Machine-learning estimates, not calculations

When Im-3m W(111) on Pm-3m TbMg(110) is calculated with ML-r2SCAN+rVV10, the ideal work of separation (W_sep) is 3.17 J/m2.
When the orthorhombic VB (010)/tetragonal Cr5B3 (112) interface is calculated with ML-r2SCAN+rVV10, the ideal work of separation (W_sep) is 5.28 J/m2.